# Output of a DFT surrogate for possibly hypothetical materials

| Compound | Space group | Functional | Distance to the next valence band of its spin [eV] |
|---|---|---|---|
| MoMg2O4 | No. 136 | ML-r²SCAN+U | 0.005 |
| MgCrO4 (magnesium chromate(VI)) | No. 15 | ML-r²SCAN | 0.027 |